Machine-learning estimates, not calculations

polar orthorhombic HfO2, nearest-neighbour pair of the W_Hf substitutional defect and the Y-on-Hf substitution; ML-predicted HSE06; binding energy (positive if they attract) (between neutral defects) 3.15 eV